Estimates for ideal, clean interfaces

ML-estimated r²SCAN+rVV10 predicts that cubic RbH(100) covered by tetragonal GeO2(100) has a work of separation per unit area of 0.5 J/m2.
ML-estimated r²SCAN+rVV10 gives tetragonal SnO2(100) covered by monoclinic Pt3Si(110) (remark: this method failed a lab check: work of separation) a work of separation per unit area of 1.8 J/m2.
ML-estimated r²SCAN+rVV10 gives the Zr-terminated SrZrO3(101)/CoAl(110) interface (remark: this method failed a lab check: a work of adhesion's change between two substrates) an interface separation energy of 1.7 J/m2.
ML-estimated r²SCAN+rVV10 predicts that tetragonal AgYTe2(001) covered by cubic SrO(100) has a work of separation per unit area of 0.7 J/m2.